Learned estimates of DFT results for known or invented materials (not first-principles results):

With ML-r2SCAN+rVV10 with HSE06 band edges, we obtain for antisite O on the F sublattice in Se2O3F2 (P-1) (in the growth that favours it most) (remark: further charges may be stable) an E_form (E_F at midgap) of 0.43 eV.

Calculations on a Be-for-B substitution in boron sulfide (P-421c) (in the growth that favours it most) with ML-r2SCAN with HSE06 band edges (remark: further charges may be stable) yield an E_form (E_F at midgap) of -0.01 eV.